Surrogate-model predictions

P-3m1 Ni2In3(01-11) on Pm-3m RbCaF3(110) was studied in ML-predicted r2SCAN+rVV10 (remark: this method failed a lab check: work of separation), where its ideal work of separation equals 0.57 J/m².
Im-3m Ta(110) on Pm-3m SrTl(100) was studied in ML-predicted r2SCAN+rVV10, where its ideal work of separation equals 2.4 J/m².
cubic Mo (110) grown on orthorhombic Ag$_{3}$PS$_{4}$ (010) was studied in ML-predicted r2SCAN+rVV10 (remark: this method failed a lab check: work of separation), where its ideal work of separation equals 2.37 J/m².
P63/mmc Ti3AlC2(0001) on P63/mmc K3Sb(10-10) was studied in ML-predicted r2SCAN+rVV10 (remark: this method failed a lab check: work of separation), where its ideal work of separation equals 1.02 J/m².
Within ML-predicted r2SCAN+rVV10, hexagonal MgB$_{2}$ (0001) grown on tetragonal Gd$_{2}$BiO$_{2}$ (103) is found to have an ideal work of separation of 2.25 J/m².
Within ML-predicted r2SCAN+rVV10, cubic Fe$_{4}$N (100) grown on orthorhombic V$_{3}$B$_{4}$ (001) is found to have an ideal work of separation of 5.38 J/m².
Within ML-predicted r2SCAN+rVV10, orthorhombic TiB (001) grown on trigonal CdAs$_{2}$O$_{6}$ (10-10) (remark: this method failed a lab check: work of separation) is found to have an ideal work of separation of 4.91 J/m².
hexagonal CuS (0001) grown on hexagonal Mg (0001) was studied in ML-predicted r2SCAN+rVV10, where its ideal work of separation equals 2.7 J/m².
Within ML-predicted r2SCAN+rVV10, 6H SiC (0001)B grown on trigonal CaO$_{2}$H$_{2}$ (0001) is found to have an ideal work of separation of 1.14 J/m².
Within ML-predicted r2SCAN+rVV10, P4/mcc NbTe4(110) on P-31m CdAs2O6(10-11) (remark: this method failed a lab check: work of separation) is found to have an ideal work of separation of 0.35 J/m².
Within ML-predicted r2SCAN+rVV10, Pm-3m ScAl3(110) on P-3m1 MgI2(0001) (remark: this method failed a lab check: work of separation) is found to have an ideal work of separation of 0.28 J/m².
tetragonal Zr$_{2}$Ni (211) grown on cubic Co (110) was studied in ML-predicted r2SCAN+rVV10, where its ideal work of separation equals 4.27 J/m².
Within ML-predicted r2SCAN+rVV10, tetragonal WSi$_{2}$ (001) grown on cubic La$_{2}$O$_{3}$ (110) (remark: this method failed a lab check: work of separation) is found to have an ideal work of separation of 1.47 J/m².
tetragonal MnPt (001) grown on cubic LaCd (110) was studied in ML-predicted r2SCAN+rVV10, where its ideal work of separation equals 2.78 J/m².
orthorhombic Y$_{3}$TaO$_{7}$ (110) grown on monoclinic BiVO$_{4}$ (110) was studied in ML-predicted r2SCAN+rVV10, where its ideal work of separation equals 1.14 J/m².
monoclinic HfSe$_{3}$ (001) grown on tetragonal Si$_{3}$Ge (112) [diamond structure (110)] was studied in ML-predicted r2SCAN+rVV10, where its ideal work of separation equals 1.53 J/m².
hexagonal YSi$_{2}$ (11-20) grown on tetragonal Ag$_{2}$BaGeS$_{4}$ (001) was studied in ML-predicted r2SCAN+rVV10 (remark: this method failed a lab check: work of separation), where its ideal work of separation equals 0.63 J/m².
Fm-3m Pb(111) on Pn-3m SiC2N4(111) was studied in ML-predicted r2SCAN+rVV10 (remark: this method failed a lab check: work of separation), where its ideal work of separation equals 0.66 J/m².
Within ML-predicted r2SCAN+rVV10, Cmcm CaAg(001) on P4/nmm LaCuOSe(101) (remark: this method failed a lab check: work of separation) is found to have an ideal work of separation of 1.22 J/m².
P63/mmc C(0001) on F-43m SiC(110) was studied in ML-predicted r2SCAN+rVV10 (remark: this method failed a lab check: work of separation), where its ideal work of separation equals 0.4 J/m².
Within ML-predicted r2SCAN+rVV10, tetragonal Nb$_{4}$O$_{5}$ (100) grown on cubic Yb (110) is found to have an ideal work of separation of 2.42 J/m².
Within ML-predicted r2SCAN+rVV10, orthorhombic ZrGe$_{2}$ (021) grown on cubic LaRh$_{2}$ (110) is found to have an ideal work of separation of 3.08 J/m².
rhombohedral Ag$_{3}$AsSe$_{3}$ (11-20) grown on cubic C (110) was studied in ML-predicted r2SCAN+rVV10, where its ideal work of separation equals 1.51 J/m².
cubic LaMg$_{3}$ (110) grown on hexagonal SrCuAs (0001) was studied in ML-predicted r2SCAN+rVV10 (remark: this method failed a lab check: work of separation), where its ideal work of separation equals 1.39 J/m².
Within ML-predicted r2SCAN+rVV10, P63/mmc Zr2InN(10-10) on P-3m1 SnSe2(0001) (remark: this method failed a lab check: work of separation) is found to have an ideal work of separation of 1.62 J/m².
Cmcm InPO4(011) on I41/a SrWO4(001) was studied in ML-predicted r2SCAN+rVV10, where its ideal work of separation equals 1.22 J/m².
hexagonal Zr$_{2}$InN (0001) grown on cubic BaSnO$_{3}$ (100) was studied in ML-predicted r2SCAN+rVV10 (remark: this method failed a lab check: work of separation), where its ideal work of separation equals 4.24 J/m².
Within ML-predicted r2SCAN+rVV10, cubic LiGa (111) grown on hexagonal Er (0001) is found to have an ideal work of separation of 1.78 J/m².
cubic Au (100) grown on monoclinic Pd$_{5}$B$_{2}$ (100) was studied in ML-predicted r2SCAN+rVV10, where its ideal work of separation equals 2.65 J/m².
tetragonal IrO$_{2}$ (100) grown on orthorhombic BeSiN$_{2}$ (010) was studied in ML-predicted r2SCAN+rVV10 (remark: this method failed a lab check: work of separation), where its ideal work of separation equals 2.05 J/m².
Within ML-predicted r2SCAN+rVV10, tetragonal ZrSiSe (001) grown on tetragonal TlAlF$_{4}$ (001) (remark: this method failed a lab check: work of separation) is found to have an ideal work of separation of 0.25 J/m².
Within ML-predicted r2SCAN+rVV10, cubic ScPd$_{3}$ (110) grown on cubic La$_{2}$O$_{3}$ (110) (remark: this method failed a lab check: work of separation) is found to have an ideal work of separation of 2.07 J/m².